Q: What does ML-DFT-r2SCAN give for K4CaAs2 (R-3m, rhombohedral)?
A: The hole mass (in the ab plane) is 3.4 m_e.

Task: estimate the ML-DFT-r2SCAN result for Y4Hf10Ga4Pd2Ru13 (I4/mmm, tetragonal).
Answer: formation energy with spin-orbit coupling -0.75 eV/atom

Q: What does ML-DFT-r2SCAN give for CePdC (P21/c, monoclinic)?
A: The Young's modulus is 73 GPa.

Task: estimate the ML-r2SCAN+U+rVV10 result for HfCeCl8 (P2).
Answer: magnetisation 0.014 T

Q: What does ML-DFT-r2SCAN give for BaTb2EuMn3S8 (I-42d, tetragonal)?
A: The longitudinal sound speed is 4.53 km/s.

Q: What does ML-r2SCAN+rVV10 give for Al2NiGeBiTe2 (P1, triclinic)?
A: The permittivity at 633 nm (ε1) is 10.8.

Q: What does ML-r2SCAN+rVV10 give for La16Sc7CoSb17 (P42/mcm, tetragonal)?
A: The reflectance (450 nm) is 38.9 %.

Q: What does ML-r2SCAN with HSE06 band edges give for interstitial Ho in HoAsO4 (I41/amd) (in the growth that favours it most) (remark: further charges may be stable)?
A: The formation energy with Fermi level at valence band top (charge +2) is -1.02 eV.